Surrogate-model predictions

Ti₈C₅(011̄2) [R3̄m] with a Co(111) [Fm3̄m] overlayer
functional: ML-r²SCAN+rVV10
ideal work of separation (W_sep): 3.8 J/m2

Y₂BiO₂(103) [I4/mmm] with a HfC(100) [Fm3̄m] overlayer
functional: ML-r²SCAN+rVV10
ideal work of separation (W_sep): 1.4 J/m2

RuO₂(100) [P4₂/mnm] with an Ag₂F(101̄0) [P3̄m1] overlayer
functional: ML-r²SCAN+rVV10
ideal work of separation (W_sep): 1.1 J/m2

C(100) [Fd3̄m] with a BaNb₄O₆(001) [P4/mmm] overlayer
functional: ML-r²SCAN+rVV10
remark: this method failed a lab check: work of separation
ideal work of separation (W_sep): 3.3 J/m2

SrTiO₃(110) [Pm3̄m] with a ScPtSb(110) [F4̄3m] overlayer
functional: ML-r²SCAN+rVV10
ideal work of separation (W_sep): 1.2 J/m2

Zr₂InN(101̄0) [P6₃/mmc] with a VTc(110) [Pm3̄m] overlayer
functional: ML-r²SCAN+rVV10
ideal work of separation (W_sep): 2.3 J/m2

Cu₃VSe₄(100) [P4̄3m] with an ErAs(100) [Fm3̄m] overlayer
functional: ML-r²SCAN+rVV10
remark: this method failed a lab check: work of separation
ideal work of separation (W_sep): 1 J/m2

IrSi(011) [Pnma] with a Zr₂Se(100) [Pnnm] overlayer
functional: ML-r²SCAN+rVV10
ideal work of separation (W_sep): 2.2 J/m2

FeP₂(010) [Pnnm] with a NbGa₃(101) [I4/mmm] overlayer
functional: ML-r²SCAN+rVV10
remark: this method failed a lab check: work of separation
ideal work of separation (W_sep): 3.2 J/m2

SiS₂(010) [Ibam] with a NiSi₂(110) [Fm3̄m] overlayer
functional: ML-r²SCAN+rVV10
remark: this method failed a lab check: work of separation
ideal work of separation (W_sep): 0.2 J/m2

ScAlN₂(110) [Pmc2₁] [wurtzite (10-10)] with a NiSi₂(111) [Fm3̄m] overlayer
functional: ML-r²SCAN+rVV10
remark: this method failed a lab check: work of separation
ideal work of separation (W_sep): 1.8 J/m2

Mo(111) [Im3̄m] with a LaRu₂(100) [Fd3̄m] overlayer
functional: ML-r²SCAN+rVV10
ideal work of separation (W_sep): 4.4 J/m2